Machine-learning estimates, not calculations

Compound & Symmetry & System & Method & Result \\
\hline
monoclinic ZrO2 & - & nearest-neighbor pair of an extra, interstitial Fe atom and Te substituting for O & ML-estimated HSE06 & pair binding energy for a Fermi level at the host's own trapped hole's level -2.55 eV \\
hexagonal La2O3 & P-3m1 & boron substituting for lanthanum next to an iron atom at an interstitial site & surrogate HSE06 & association energy for B_La(+1) + Fe_i(+4) → B_La–Fe_i(+5) 0.78 eV \\
wurtzite AlN & - & substitutional Fe on the Al site directly beside Hf at a site normally held by Al & surrogate HSE06 & binding energy (positive if they attract) (Fermi level at the conduction band's bottom) 0.57 eV \\
diamond cubic Si & Fd-3m & Pt at a Si site next to a K atom at an interstitial site & ML-predicted HSE06 & complex binding energy for total charge +2 -0.07 eV \\
Hf0.5Zr0.5O2 in hafnia's polar orthorhombic form, with Hf and Zr in alternate (001) planes & - & nearest-neighbor pair of a Fe atom occupying a Hf site and Al on the Hf site & surrogate HSE06 & charge-neutral pair binding energy 0.53 eV \\
β-Si3N4 & - & nearest-neighbour pair of In at a site normally held by Si and Al occupying one Si site & ML-estimated HSE06 & binding energy for E_F pinned at the valence band's top 0.36 eV \\
zinc-blende ZnSe & - & I on Se's site next to N on Se's site & ML-predicted HSE06 & neutral binding energy 2.91 eV \\
zinc-blende ZnS & - & B on Zn's site next to interstitial Co & ML-HSE06 & binding energy associated with B_Zn(+1) + Co_i(+1) → B_Zn–Co_i(+2) -0.06 eV \\